HfTe2O8 (#15) by ML-r2SCAN => ε∞ (r2SCAN) 4.07